A fitted model's guesses (not calculations).

When silicon disulfide (010) [Ibam]/lanthanum fluorosulfide (001) [P4/nmm] is calculated with ML-r²SCAN+rVV10 (remark: this method failed a lab check), the separation work is 0.27 J m⁻². When KHoS₂(0001) [R-3m]/zirconia(100) [Pca2₁] is calculated with ML-r²SCAN+rVV10 (remark: this method failed a lab check), the separation work is 0.25 J m⁻². We ran ML-r²SCAN+rVV10 on magnesium ditelluride (100) [Pa-3]/BaZrN₂(001) [P4/nmm] (remark: this method failed a lab check) and found that its separation work is 0.50 J m⁻². We ran ML-r²SCAN+rVV10 on barium sulfide (100) [Fm-3m]/barium stannate (100) [Pm-3m] (remark: this method failed a lab check) and found that its separation work is 1.23 J m⁻². We ran ML-r²SCAN+rVV10 on SrCu₂O₂(100) [I4₁/amd]/aluminum phosphide (110) [F-43m] (remark: this method failed a lab check) and found that its separation work is 1.19 J m⁻². When P-3m1 HfTe2(0001) on P3121 Te(10-10) is calculated with ML-r²SCAN+rVV10 (remark: this method failed a lab check), the separation work is 0.24 J m⁻². When Fm-3m Rh2P(110) on P-4m2 HgCdTe2(001) [zincblende (100)] is calculated with ML-r²SCAN+rVV10 (remark: this method failed a lab check), the separation work is 1.21 J m⁻². When tantalum carbide (100) [Fm-3m]/LaPt₂(111) [Fd-3m] is calculated with ML-r²SCAN+rVV10 (remark: this method failed a lab check), the separation work is 2.40 J m⁻². When lanthanum borate (101) [Pnma]/tantalum(100) [Im-3m], coincidence cell 3 is calculated with ML-r²SCAN+rVV10 (remark: this method failed a lab check), the separation work is 1.64 J m⁻². We ran ML-r²SCAN+rVV10 on potassium iodide (100) [Fm-3m]/RuGe(110) [P2₁3] (remark: this method failed a lab check) and found that its separation work is 0.48 J m⁻². When LaPb₃(110) [Pm-3m]/titanium dioxide (101) [P4₂/mnm] is calculated with ML-r²SCAN+rVV10 (remark: this method failed a lab check), the separation work is 1.26 J m⁻². When Pt₃Ge(211) [I4/mcm]/copper(111) [Fm-3m], coincidence cell 3 is calculated with ML-r²SCAN+rVV10 (remark: this method failed a lab check), the separation work is 3.29 J m⁻². We ran ML-r²SCAN+rVV10 on P-31m SrSb2O6(10-11) on Ibam SiS2(010) (remark: this method failed a lab check) and found that its separation work is 0.28 J m⁻². We ran ML-r²SCAN+rVV10 on Pd₇Se₂(10-1) [P2₁/c]/tin dioxide (100) [P4₂/mnm] (remark: this method failed a lab check) and found that its separation work is 1.05 J m⁻². When P42/nmc ZrO2(100) on P-3m1 SrMg2Bi2(0001) is calculated with ML-r²SCAN+rVV10 (remark: this method failed a lab check), the separation work is 1.27 J m⁻². When strontium sulfide (100) [Fm-3m]/tin selenide (010) [Cmcm] is calculated with ML-r²SCAN+rVV10 (remark: this method failed a lab check), the separation work is 0.46 J m⁻².